Formula & Symmetry & Method & Estimated onset above band gap [eV] \\
\hline
Sr₂CaS₃ & P3̄m1 & ML-r²SCAN+rVV10 shifted to the HSE06 gap & 0.644 \\
SrCoF₅ & C2/c & ML-r²SCAN shifted to the HSE06 gap & 0.164 \\